Machine-learning estimates, not calculations

[ML-HSE06] wurtzite GaN [P63mc], substitutional Ta on the Ga sublattice paired with a Zr_Ga substitution: binding energy with pair and constituents neutral = 0.4 eV
[estimated HSE06] monoclinic HfO2 [P21/c], Nb on Hf's site next to interstitial vanadium (V, which isn't a vacancy): complex binding energy for Fermi level at the host's own trapped hole's level (isolated defects minus complex) = -0.47 eV